Surrogate-model predictions

monoclinic ZrO2, Al replacing a Zr atom next to a Cr_i interstitial by estimated HSE06 => energy lowering upon pairing, Al_Zr(-1) + Cr_i(+2) → Al_Zr–Cr_i(+1) 1.36 eV
α-Al2O3, complex of an interstitial Fe atom and a single In atom replacing Al at nearest-neighbour separation by surrogate HSE06 => binding energy of the complex formed via In_Al(0) + Fe_i(0) → In_Al–Fe_i(0) 0.36 eV
HfO2, Cd interstitial in the 0 charge state, monoclinic by estimated r2SCAN => migration barrier 2.2 eV
β-Si3N4, complex of substitutional Cd on the Si sublattice and Zr in place of one Si atom by ML-estimated HSE06 => binding energy (positive if they attract) (between neutral defects) 0.36 eV
cubic BN, interstitial Ge atom in charge state +4 by surrogate HSE06 => migration energy 3.56 eV
crystalline InGaZnO4, with Ga and Zn ordered in rows, Ti_Ga-N_i complex by ML-HSE06 (remark: shallow levels aren't counted) => thermodynamic +4/+3 level above the valence band 0.02 eV